{"compound": "zinc antimonate (100) [P4₂/mnm] with a niobium diarsenide (201̄) [C2/m] overlayer", "method": "ML-r²SCAN+rVV10 with HSE06 band edges", "remark": "this method failed a lab check", "barrier height ΦBn [eV]": -0.3}
{"compound": "monolayer MoSSe (S side down) supported on vanadium diselenide", "method": "ML-r²SCAN+rVV10 with HSE06 band edges", "remark": "this method failed a lab check", "barrier height ΦBn [eV]": 0.8}
{"compound": "Gd5Mg5Zn2Cu3Se15", "space_group": "Cmc21", "method": "ML-r²SCAN+rVV10", "effective mass (holes) [mₑ]": 1.4}
{"compound": "Ca2Al4WI17Cl3", "space_group": "Pm", "method": "ML-r²SCAN+U+rVV10", "predicted VBM–CBM gap [eV]": 1.2}
{"compound": "NiMnGe", "space_group": "P6̄2m", "method": "ML-DFT-r2SCAN", "plasma frequency [eV]": 3.2}
{"compound": "UMnSe₃", "space_group": "Cmcm", "method": "ML-DFT-r2SCAN", "electronic part of the relative permittivity (εel)": 11}
{"compound": "iron(110) on olivine-structured beryllium aluminate (101)", "method": "ML-r²SCAN+rVV10 with HSE06 band edges", "barrier height ΦBn [eV]": 4.3}
{"compound": "Sn₂BaO₃", "space_group": "C2/c", "system": "neutral Ba vacancy (V_Ba), Ba-rich conditions", "method": "ML-DFT-r2SCAN", "formation enthalpy [eV]": 6.0}